Surrogate-model predictions

surrogate r2SCAN+rVV10 run on tetragonal W5Si3(110) on top of Chevrel-phase Mo3Te4(01-12) finished: work of separation per unit area = 1.8 J m-2
surrogate r2SCAN+rVV10 run on Au(111)/Ga-terminated 211 MAX-structured Ti2GaC(0001) interface (remark: this method has passed no lab check, and failed one on pairs that react) finished: interface separation energy = 2.6 J m-2
surrogate r2SCAN+rVV10 run on orthorhombic PtGe2(110) on top of monoclinic TiO(20-1) finished: work of separation per unit area = 2.3 J m-2
surrogate r2SCAN+rVV10 run on Fd-3m NdMg2(100) on P6/mmm NdGa2(10-12) finished: work of separation per unit area = 2.3 J m-2
surrogate r2SCAN+rVV10 run on bcc K(110) on top of tetragonal NbPd3(112) finished: work of separation per unit area = 1.3 J m-2
surrogate r2SCAN+rVV10 run on tetragonal Zr5Te4(110) on top of orthorhombic PbBr2(101) (remark: this method failed a lab check: work of separation) finished: work of separation per unit area = 0.6 J m-2
surrogate r2SCAN+rVV10 run on tetragonal Sn(100) on top of cubic RuAl(100) finished: work of separation per unit area = 4.4 J m-2
surrogate r2SCAN+rVV10 run on cubic LaTe(100) on top of trigonal SnS2(0001) (remark: this method failed a lab check: work of separation) finished: work of separation per unit area = 1.6 J m-2
surrogate r2SCAN+rVV10 run on monoclinic CoGe(110) on top of orthorhombic Nb2C(201) finished: work of separation per unit area = 4.2 J m-2
surrogate r2SCAN+rVV10 run on cubic LaN(100) on top of antifluorite Na2Te(111) finished: work of separation per unit area = 0.4 J m-2
surrogate r2SCAN+rVV10 run on I-42m Cu2CdSiTe4(001) on F-43m CdS(100) finished: work of separation per unit area = 1.2 J m-2
surrogate r2SCAN+rVV10 run on cubic CoAl(111) on top of tetragonal Ta2Si(112) finished: work of separation per unit area = 5 J m-2